Learned estimates of DFT results for known or invented materials (not simulated directly):

1. Mg2BeCdTe2S2 [R3m], v_Mg defect: ML-DFT-HSE06 (remark: further charges may be stable) charge-state transition level (0/-) referenced to the VBM 0.31 eV
2. R-3m Bi(0001) on P63/mmc InGaO3(0001): ML-r²SCAN+rVV10 with HSE06 band edges (remark: this method failed a lab check) electron barrier height -0.16 eV